Estimates from a network trained on simulations for known or invented materials (not calculations).

- Y2NBr3 (#12): ML-DFT-HSE06 predicted least direct gap 2.97 eV
- Tl6CdI8 (#8): ML-r²SCAN+rVV10 predicted least direct gap 2.49 eV
- C16H12ClNO3 (P-1): ML-DFT-HSE06 predicted least direct gap 3.29 eV
- AgMgInTe3 (C2221): ML-DFT-r2SCAN predicted least direct gap 1.20 eV
- Fe2Ca2Si2O9 (#60): ML-r²SCAN+U predicted least direct gap 2.87 eV
- In2Si3Te2S8 (#9): ML-GW (G0W0@r²SCAN) predicted least direct gap 2.62 eV
- GdLuAl2O6 (P21/c): ML-r²SCAN+U predicted least direct gap 5.22 eV
- NpThLiO6 (#4): ML-DFT-HSE06 predicted least direct gap 3.09 eV
- TaSr2Na3Se6 (#12): ML-r²SCAN+rVV10 predicted least direct gap 1.45 eV
- NaCaFeS3O12 (#14): ML-r²SCAN+U predicted least direct gap 2.58 eV
- CsBa2SnS4Cl (P21/c): ML-r²SCAN+rVV10 predicted least direct gap 3.10 eV
- Cd4Ca7Sb4Se5 (#164): ML-r²SCAN+rVV10 predicted least direct gap 1.00 eV
- Zn2ScNaTe4 (#164): ML-r²SCAN+rVV10 predicted least direct gap 1.12 eV
- Al2FeCa2HGe4BO16 (#2): ML-DFT-HSE06 predicted least direct gap 3.39 eV
- TlCaBr6 (#12): ML-r²SCAN+rVV10 predicted least direct gap 0.81 eV
- Cu3Ca4Ge3Se16 (#12): ML-DFT-HSE06 predicted least direct gap 0.91 eV
- Eu3Na3Te2O12 (#230): ML-DFT-HSE06 predicted least direct gap 3.10 eV
- TlBH23C26N9 (#1): ML-DFT-HSE06 predicted least direct gap 4.36 eV
- TlSbCl4 (P2/m): ML-r²SCAN+rVV10 predicted least direct gap 2.77 eV
- Ac3BiS3 (Cc): ML-r²SCAN+rVV10 predicted least direct gap 1.10 eV
- AlMgLa3Te7 (#173): ML-DFT-HSE06 predicted least direct gap 2.18 eV
- SrCrCuMoO8 (P-1): ML-DFT-HSE06 predicted least direct gap 3.42 eV
- Pb5Sc3Mn3Ti5O24 (P1): ML-r²SCAN+U predicted least direct gap 1.34 eV
- TiHfO4 (#12): ML-DFT-HSE06 predicted least direct gap 4.93 eV
- MnLi2GeTe4 (#82): ML-DFT-r2SCAN predicted least direct gap 1.17 eV
- Ca2Sb2S7 (Imma): ML-DFT-HSE06 predicted least direct gap 0.89 eV
- Cu2RbCs3As2 (#6): ML-r²SCAN+rVV10 predicted least direct gap 1.12 eV
- V4Ge2HI4F (#156): ML-HSE06+D3 predicted least direct gap 1.43 eV
- Ga3Mg3CsTe3S5 (#7): ML-rev-vdW-DF2 predicted least direct gap 2.13 eV
- SrZn(CN2)2 (Pbca): ML-r²SCAN+rVV10 predicted least direct gap 4.25 eV
- Sr2F3H (#12): ML-DFT-HSE06 predicted least direct gap 6.45 eV
- CaSc2Te4 (Imma): ML-r²SCAN+rVV10 predicted least direct gap 0.48 eV